{"formula": "orthorhombic GeS(001) covered by rhombohedral GeSb2Te4(0001)", "xc": "ML-r2SCAN+rVV10 with HSE06 band edges", "ΔEv (GeSb2Te4 relative to GeS) [eV]": 0.33}
{"formula": "I41/amd HfSiO4(100) on Fm-3m MgSe(100)", "xc": "ML-r2SCAN+rVV10 with HSE06 band edges", "ΔEv (HfSiO4 relative to MgSe) [eV]": -3.65}
{"formula": "Cmc21 Mg2PN3(100) on I-42d CaGeN2(110)", "xc": "ML-r2SCAN+rVV10 with HSE06 band edges", "ΔEv (Mg2PN3 relative to CaGeN2) [eV]": 0.04}
{"formula": "cubic BaSnO3(110) covered by orthorhombic CaPtO3(110), fit 2", "xc": "ML-r2SCAN+rVV10 with HSE06 band edges", "ΔEv (CaPtO3 relative to BaSnO3) [eV]": 1.45}
{"formula": "Pmc21 ScAlN2(010) [wurtzite (10-10)] on P-421m AgYTe2(001)", "xc": "ML-r2SCAN+rVV10 with HSE06 band edges", "ΔEv (ScAlN2 relative to AgYTe2) [eV]": -1.35}
{"formula": "Fm-3m KBr(100) on I-42m Cu2CdSnTe4(101)", "xc": "ML-r2SCAN+rVV10 with HSE06 band edges", "ΔEv (KBr relative to Cu2CdSnTe4) [eV]": -2.42}
{"formula": "orthorhombic FeP2(001) covered by orthorhombic InS(101)", "xc": "ML-r2SCAN+rVV10 with HSE06 band edges", "ΔEv (InS relative to FeP2) [eV]": -0.34}
{"formula": "hexagonal WS2(0001) covered by cubic MgSe2(100)", "xc": "ML-r2SCAN+rVV10 with HSE06 band edges", "ΔEv (MgSe2 relative to WS2) [eV]": -0.45}
{"formula": "trigonal SnSe2(0001) covered by orthorhombic SrIn2O4(100)", "xc": "ML-r2SCAN+rVV10 with HSE06 band edges", "ΔEv (SrIn2O4 relative to SnSe2) [eV]": -0.54}
{"formula": "tetragonal Ca4P2O(001) covered by cubic PbSe(100)", "xc": "ML-r2SCAN+rVV10 with HSE06 band edges", "ΔEv (PbSe relative to Ca4P2O) [eV]": 0.62}
{"formula": "tetragonal CuAlTe2(001) covered by HfO2(100) [Pca21]", "xc": "ML-r2SCAN+rVV10 with HSE06 band edges", "ΔEv (HfO2 relative to CuAlTe2) [eV]": -3.07}
{"formula": "P63/mmc BaNiO3(10-10) on Fm-3m Xe(111)", "xc": "ML-r2SCAN+rVV10 with HSE06 band edges", "ΔEv (BaNiO3 relative to Xe) [eV]": 2.53}
{"formula": "trigonal La2O3(0001) covered by orthorhombic BaBr2(100)", "xc": "ML-r2SCAN+rVV10 with HSE06 band edges", "ΔEv (BaBr2 relative to La2O3) [eV]": -0.66}
{"formula": "rhombohedral KLuS2(0001) covered by rhombohedral Th3N4(0001)", "xc": "ML-r2SCAN+rVV10 with HSE06 band edges", "ΔEv (Th3N4 relative to KLuS2) [eV]": -1.67}
{"formula": "cubic ZnRh2O4(100) covered by tetragonal NdSF(001)", "xc": "ML-r2SCAN+rVV10 with HSE06 band edges", "remark": "4f levels left out", "ΔEv (NdSF relative to ZnRh2O4) [eV]": -0.42}
{"formula": "P-3m1 Li2CeP2(0001) on F-43m BN(110)", "xc": "ML-r2SCAN+rVV10 with HSE06 band edges", "ΔEv (Li2CeP2 relative to BN) [eV]": 2.92}
{"formula": "Pa-3 RuSe2(100) on F-43m CdTe(100)", "xc": "ML-r2SCAN+rVV10 with HSE06 band edges", "ΔEv (RuSe2 relative to CdTe) [eV]": -0.24}
{"formula": "cubic SrSe(100) covered by InSe(0001) [P63/mmc]", "xc": "ML-r2SCAN+rVV10 with HSE06 band edges", "ΔEv (InSe relative to SrSe) [eV]": -0.61}
{"formula": "F-43m GaP(110) on P42/nmc ZrO2(100)", "xc": "ML-r2SCAN+rVV10 with HSE06 band edges", "ΔEv (GaP relative to ZrO2) [eV]": 3.40}
{"formula": "Fm-3m CaF2(111) on P3121 Se(10-10)", "xc": "ML-r2SCAN+rVV10 with HSE06 band edges", "ΔEv (CaF2 relative to Se) [eV]": -4.19}
{"formula": "cubic LuNiSb(110) covered by cubic BaS(100)", "xc": "ML-r2SCAN+rVV10 with HSE06 band edges", "ΔEv (BaS relative to LuNiSb) [eV]": -2.83}
{"formula": "trigonal MgAl2C2(0001) covered by cubic AlAs(100)", "xc": "ML-r2SCAN+rVV10 with HSE06 band edges", "ΔEv (AlAs relative to MgAl2C2) [eV]": -0.11}
{"formula": "tetragonal ZrO2(001) covered by cubic InP(110)", "xc": "ML-r2SCAN+rVV10 with HSE06 band edges", "ΔEv (InP relative to ZrO2) [eV]": 3.21}
{"formula": "hexagonal AlN(11-20) covered by rhombohedral InSe(0001)", "xc": "ML-r2SCAN+rVV10 with HSE06 band edges", "ΔEv (InSe relative to AlN) [eV]": 0.96}
{"formula": "cubic LiZnN(110) covered by rhombohedral Cr2O3(10-11), fit 2", "xc": "ML-r2SCAN+rVV10 with HSE06 band edges", "ΔEv (Cr2O3 relative to LiZnN) [eV]": -1.49}
{"formula": "R-3c GaBO3(10-14) on F-43m VFeSb(110)", "xc": "ML-r2SCAN+rVV10 with HSE06 band edges", "ΔEv (GaBO3 relative to VFeSb) [eV]": -3.83}
{"formula": "tetragonal InGaAs2(100) [zincblende (110)] covered by cubic C(100)", "xc": "ML-r2SCAN+rVV10 with HSE06 band edges", "ΔEv (C relative to InGaAs2) [eV]": -0.29}
{"formula": "cubic Cs2PbCl6(110) covered by trigonal SrMg2Bi2(0001)", "xc": "ML-r2SCAN+rVV10 with HSE06 band edges", "ΔEv (SrMg2Bi2 relative to Cs2PbCl6) [eV]": 2.57}
{"formula": "trigonal Te(10-10) covered by rhombohedral KPrO2(0001)", "xc": "ML-r2SCAN+rVV10 with HSE06 band edges", "remark": "4f levels left out", "ΔEv (KPrO2 relative to Te) [eV]": -0.43}
{"formula": "trigonal La2O2S(0001) covered by cubic GaSb(110)", "xc": "ML-r2SCAN+rVV10 with HSE06 band edges", "ΔEv (GaSb relative to La2O2S) [eV]": 2.24}
{"formula": "orthorhombic ScAlN2(010) [wurtzite (10-10)] covered by cubic GaN(100), fit 2", "xc": "ML-r2SCAN+rVV10 with HSE06 band edges", "ΔEv (GaN relative to ScAlN2) [eV]": 0.29}
{"formula": "rhombohedral Sb2TeSe2(0001) covered by rhombohedral BiFeO3(11-20)", "xc": "ML-r2SCAN+rVV10 with HSE06 band edges", "ΔEv (BiFeO3 relative to Sb2TeSe2) [eV]": -1.78}